Machine-learning estimates, not calculations

β-Ga2O3 (space group C2/m), S on O's site next to interstitial vanadium (V, which isn't a vacancy) | ML-HSE06 hybrid DFT | binding energy Eb (EF at midgap, > 0 is attractive) -0.06 eV
2H-AlN, tin–gallium defect pair (Sn(Al)–Ga(Al)) | surrogate HSE06 hybrid DFT | binding energy Eb (neutral defects, > 0 is attractive) 0.01 eV
zinc-blende AlAs, diffusion of interstitial lanthanum, +3 charge state | ML-predicted r2SCAN meta-GGA | migration barrier 1.49 eV
h-BN (space group P63/mmc), F on N's site next to a vacancy of N | ML-predicted HSE06 hybrid DFT (remark: shallow levels aren't counted) | ε(3+/2+) − Ev 0.99 eV
monoclinic HfO2, yttrium–beryllium defect pair (Y(Hf)–Be(Hf)) | ML-HSE06 hybrid DFT | binding energy Eb (Be(Hf)^+ + Y(Hf)^- ⇌ (Be(Hf)-Y(Hf))^0, > 0 is attractive) 1.23 eV
cassiterite (SnO2), scandium–scandium defect pair (Sc(Sn)–Sc(Sn)) | ML-predicted HSE06 hybrid DFT | binding energy Eb (Sc(Sn)^- + Sc(Sn)^- ⇌ (Sc(Sn)-Sc(Sn))^2-, > 0 is attractive) -0.33 eV
zircon-type HfSiO4, zinc–chlorine defect pair (Zn(Hf)–Cl(O)) | ML-HSE06 hybrid DFT | binding energy Eb (Cl(O)^+ + Zn(Hf)^0 ⇌ (Cl(O)-Zn(Hf))^+, > 0 is attractive) 1.57 eV
alpha-Al2O3, hydrogen–silver defect pair (H(i)–Ag(Al)) | ML-HSE06 hybrid DFT | binding energy Eb (Ag(Al)^- + H(i)^+ ⇌ (Ag(Al)-H(i))^0, > 0 is attractive) 1.17 eV
zincite (ZnO), fluorine–yttrium defect pair (F(i)–Y(Zn)) | estimated HSE06 hybrid DFT (remark: shallow levels aren't counted) | Ec − ε(+/0) 2.41 eV
diamond-cubic Si, diffusion of silicon-site iodine via silicon vacancies, neutral | ML-predicted r2SCAN meta-GGA | migration barrier 1.84 eV
diamond-cubic C, diffusion of interstitial zinc, +2 charge state | ML-predicted HSE06 hybrid DFT | migration barrier 1.21 eV
zinc-blende SiGe (space group F-43m, #216), strontium–arsenic defect pair (Sr(Si)–As(Si)), an ordered alloy | estimated HSE06 hybrid DFT | binding energy Eb (EF at the CBM, > 0 is attractive) 0.61 eV
2H-MoS2 (space group P63/mmc), Ba on Mo's site next to a vacancy of S | ML-HSE06 hybrid DFT | binding energy Eb (neutral defects, > 0 is attractive) 1.77 eV
zinc-blende SiC, palladium–beryllium defect pair (Pd(Si)–Be(Si)) | ML-HSE06 hybrid DFT (remark: shallow levels aren't counted) | Ec − ε(2−/3−) 0.15 eV
bixbyite In2O3 (space group Ia-3), N on O's site next to interstitial Li | ML-estimated HSE06 hybrid DFT | binding energy Eb (N(O)^+ + Li(i)^+ ⇌ (N(O)-Li(i))^2+, > 0 is attractive) -0.14 eV
α-quartz SiO2 (space group P3_221, #154), sodium–nitrogen defect pair (Na(Si)–N(O)) | surrogate HSE06 hybrid DFT | binding energy Eb (N(O)^+ + Na(Si)^+ ⇌ (N(O)-Na(Si))^2+, > 0 is attractive) 4.36 eV